Properties predicted by machine learning for possibly hypothetical materials (not first-principles results):

[ML-HSE06 hybrid DFT] CrVO4-type InVO4, C_O (remark: further charges may be stable): ε(+/0) − E_v = 3.01 eV
[ML-r2SCAN with HSE06 band edges] MgWO4 (P2/c), Cl_O (remark: further charges may be stable): ε(+/0) − E_v = 3.78 eV
[ML-r2SCAN with HSE06 band edges] Na3GaF6 (Pna21), V_F (remark: further charges may be stable): ε(+/0) − E_v = 6.41 eV
[ML-HSE06 hybrid DFT] NaPbB5O9 (P21/c), Be_B (remark: further charges may be stable): ε(+/0) − E_v = 0.68 eV
[ML-r2SCAN with HSE06 band edges] Sr3Si2O7 (I4/mmm), Si_i (remark: further charges may be stable): ε(+/0) − E_v = 4.39 eV
[ML-HSE06 hybrid DFT] ordered AgGa0.5Al0.5S2 (I-4), Ag_Ga (remark: further charges may be stable): ε(+/0) − E_v = 0.11 eV
[ML-HSE06 hybrid DFT] Ca5MgO6 (C2/m), interstitial O (remark: further charges may be stable): ε(+/0) − E_v = 0.46 eV
[ML-HSE06 hybrid DFT] TiBr4 (P21/c), Ta on Ti's site (remark: further charges may be stable): ε(+/0) − E_v = 2.51 eV
[ML-HSE06 hybrid DFT] SrSn3Se4 (Pm), S_Se (remark: further charges may be stable): ε(+/0) − E_v = 0.01 eV
[ML-HSE06 hybrid DFT] Rb2CuAlAs2 (Ibam), As vacancy (remark: further charges may be stable): ε(+/0) − E_v = 1.04 eV
[ML-r2SCAN with HSE06 band edges] Ta2Bi2S3O14 (P1), N_O (remark: further charges may be stable): ε(+/0) − E_v = 0.74 eV
[ML-HSE06 hybrid DFT] Tl4TiO4 (P42/n), H_i (remark: further charges may be stable): ε(+/0) − E_v = 2.11 eV